# A fitted model's guesses for materials that may not exist

With ML-r2SCAN+rVV10, we obtain for AgGe3Bi2 (space group Cmcm) an interband ε2 (5 eV) of 6.49.

Calculations on CoNb2N3 (space group P63/mcm) with ML-r2SCAN yield an interband ε2 (5 eV) of 10.4.